Estimated by a model fitted to DFT

[ML-estimated HSE06] monoclinic HfO2, Fe on Hf's site next to Li on Hf's site (remark: shallow levels aren't counted): position of the 0/-1 level above the VBM = 1.04 eV
[estimated HSE06] rutile TiO2, nearest-neighbour pair of one Te atom in place of a host O atom and Ge occupying one Ti site (remark: shallow levels aren't counted): transition level for +6/+4 relative to the VBM = 0.81 eV
[ML-predicted HSE06] rock-salt MgO, Se replacing an O atom next to interstitial H (remark: shallow levels aren't counted): ε(+3/+2) − E_V = 0.39 eV
[ML-predicted HSE06] 4H-SiC in P63mc, nearest-neighbor pair of interstitial O and an Ag atom occupying a C site (remark: shallow levels aren't counted): +1/0 charge-state transition energy above the VBM = 1.08 eV
[ML-estimated HSE06] β-Si3N4, C on N's site next to C on N's site (remark: shallow levels aren't counted): ε(-1/-2) referenced to the valence band edge = 3.02 eV
[surrogate HSE06] cubic CeO2, one Cr atom in an interstitial position in the first coordination shell of the P_O substitutional defect (remark: shallow levels aren't counted): transition level for 0/-1 relative to the VBM = 3.19 eV
[estimated HSE06] zinc-blende SiGe, nearest-neighbour configuration of the P_Ge substitutional defect and a single C interstitial, an ordered alloy (remark: shallow levels aren't counted): energy of the +1/0 transition above the valence band top = 0.44 eV
[surrogate HSE06] sapphire (Al2O3), In at an Al site next to an extra, interstitial H atom (remark: shallow levels aren't counted): transition level for +1/-1 relative to the VBM = 5.28 eV
[surrogate HSE06] alpha-quartz SiO2, Li atom occupying a Si site next to a Zr_Si substitution (remark: shallow levels aren't counted): -2/-3 thermodynamic level (from VBM) = 4.51 eV
[ML-predicted HSE06] diamond-cubic Ge in Fd-3m, single C interstitial paired with one Si atom in place of a host Ge atom at nearest-neighbour distance (remark: shallow levels aren't counted): energy of the +1/0 transition above the valence band top = 0.04 eV
[ML-estimated HSE06] rhombohedral LaAlO3, Ga_La-I_O pair (remark: shallow levels aren't counted): ε(+1/-1) − E_V = 4.46 eV
[ML-predicted HSE06] 2H-WSe2 in P63/mmc, Ag_W-Mo_W complex (remark: shallow levels aren't counted): ε(+1/0) above the valence band maximum = 0.04 eV
[estimated HSE06] bixbyite In2O3 in Ia-3, Be on In's site next to Ca on In's site (remark: shallow levels aren't counted): thermodynamic charge transition level (-1/-2) from the valence band = 1.78 eV
[estimated HSE06] zinc-blende AlAs, F_As substitution next to zirconium replacing an aluminum atom (remark: shallow levels aren't counted): thermodynamic charge transition level (+2/+1) from the valence band = 0.43 eV
[ML-estimated HSE06] 2H-WS2 in P63/mmc, N at a site normally held by S and the Li-on-W substitution on neighbouring sites (remark: shallow levels aren't counted): 0/-1 ionization level above the VBM = 0.36 eV
[ML-predicted HSE06] Si, interstitial vanadium neighboring interstitial sodium (remark: shallow levels aren't counted): trap level Et − Ev (+1/0) = 0.92 eV
[ML-estimated HSE06] HfZrO4 in Pc, complex of W replacing a Zr atom and a missing Hf atom, an ordered alloy (remark: shallow levels aren't counted): transition level above valence band (-4/-5) = 5.32 eV
[ML-predicted HSE06] zircon-type HfSiO4, N on O's site next to interstitial Na (remark: shallow levels aren't counted): E(+6/+5) − E_VBM = 0.54 eV
[estimated HSE] wurtzite AlN, defect pair of a vanadium interstitial and C incorporated on the N sublattice (remark: shallow levels aren't counted): E(+1/+2) - E_VBM = 2.38 eV
[estimated HSE06] molybdenite (MoS2) in P63/mmc, In at a Mo site paired with a Ti_Mo substitution (remark: shallow levels aren't counted): transition level for -2/-3 relative to the VBM = 0.98 eV
[ML-predicted HSE06] rutile SnO2, niobium replacing a tin atom next to an extra, interstitial copper atom (remark: shallow levels aren't counted): E(+3/+2) − E_VBM = 1.11 eV
[ML-predicted HSE06] Si2N2O in Cmc21, Zn in place of one Si atom next to a F interstitial (remark: shallow levels aren't counted): transition level above valence band (0/-1) = 1.03 eV
[ML-predicted HSE06] cuprite (Cu2O), C_O-N_O pair (remark: shallow levels aren't counted): transition level above valence band (-1/-2) = 1.57 eV
[ML-predicted HSE06] InGaZnO4 in P2/m, B on Ga's site next to Be on In's site, an ordered alloy (remark: shallow levels aren't counted): (+1/0) level measured from the valence band maximum = 0.5 eV